AlPtRuSc in F-43m, no. 216 / ML-r2SCAN / reflectance (450 nm) 41 %